Estimates for ideal, clean interfaces

[surrogate r²SCAN+rVV10] Pm-3m NbIr3(100) on Fm-3m MgSe(100) (remark: this method failed a lab check: work of separation): work per unit area to separate the interface into two free surfaces = 2.08 J/m^2
[surrogate r²SCAN+rVV10] orthorhombic SrSn(111)/δ-TaNi₃(001): work per unit area to separate the interface into two free surfaces = 2.42 J/m^2
[surrogate r²SCAN+rVV10] MgTiO₃(101̄4) (ilmenite type) covered by Au(111) (remark: this method failed a lab check: a work of adhesion's change between two substrates): reversible work per unit area to separate the interface into two free surfaces = 0.68 J/m^2
[surrogate r²SCAN+rVV10] C2/c Al2Ge2O7(110) on P-3m1 MgBe2N2(0001): work per unit area to separate the interface into two free surfaces = 1.23 J/m^2
[surrogate r²SCAN+rVV10] tetragonal Fe₂B(001)/rutile-type IrO₂(110): work per unit area to separate the interface into two free surfaces = 3.42 J/m^2
[surrogate r²SCAN+rVV10] CrSi2-type NbGe₂(101̄0)/cubic CsAu(110) (remark: this method failed a lab check: work of separation): work per unit area to separate the interface into two free surfaces = 1.01 J/m^2
[surrogate r²SCAN+rVV10] marcasite-type NiSb₂(010)/WC-type ZrTe(101̄1): work per unit area to separate the interface into two free surfaces = 2.1 J/m^2
[surrogate r²SCAN+rVV10] CsCl-type TiTc(111)/fcc Cu(110): work per unit area to separate the interface into two free surfaces = 3.9 J/m^2
[surrogate r²SCAN+rVV10] face-centered cubic Rh(110)/B2 PrHg(111): work per unit area to separate the interface into two free surfaces = 4.01 J/m^2
[surrogate r²SCAN+rVV10] hexagonal LaCu₂(101̄0)/cubic LaRh₂(110): work per unit area to separate the interface into two free surfaces = 3.17 J/m^2
[surrogate r²SCAN+rVV10] hexagonal Co(0001)/monoclinic BiSe₂(100) (remark: this method failed a lab check: work of separation): work per unit area to separate the interface into two free surfaces = 2.32 J/m^2
[surrogate r²SCAN+rVV10] rhombohedral PtTe(0001)/cubic PdCu₃(111): work per unit area to separate the interface into two free surfaces = 1.64 J/m^2
[surrogate r²SCAN+rVV10] Mo₅Si₃(101) (W5Si3 type) covered by Pd(001) (remark: this method has passed no lab check, and failed one on pairs that react): reversible work per unit area to separate the interface into two free surfaces = 4.3 J/m^2
[surrogate r²SCAN+rVV10] P4/mbm Nb3B2(100) on Pm-3m PrHg(110): work per unit area to separate the interface into two free surfaces = 2.61 J/m^2
[surrogate r²SCAN+rVV10] face-centered cubic Al(111)/rhombohedral Sr₃P₂O₈(011̄2) (remark: this method failed a lab check: work of separation): work per unit area to separate the interface into two free surfaces = 0.76 J/m^2
[surrogate r²SCAN+rVV10] monoclinic TaS₃(101̄)/A15 W(110): work per unit area to separate the interface into two free surfaces = 2.67 J/m^2